formula & space group & case & method & result \\
\hline
Ca3GeN & Pm-3m & (210) surface & ML-DFT (r2SCAN) & work function 2.66 eV \\
La$_3$MgCu$_2$Ni$_8$Rh$_4$ & Cmmm & - & ML-DFT (r2SCAN) & E$_{form}$ -0.30 eV per atom \\